Estimates, from a fitted model

For each compound: ML-estimated highest Γ-point phonon frequency [cm-1]; ML-estimated bulk modulus [GPa]
NaBrF6: 600, 15.7
Rb3Ti3P11: 520, 33.9
K3B3PdBr2O12: 1200, 24.6
Ba3CeBHN4: 2200, 56
NaAuS5: 470, 19.3
CsCrP2O6 (C2): 1100, 47.1
I2O7: 910, 28.2
Bi3Mo(ClO2)3: 820, 46.4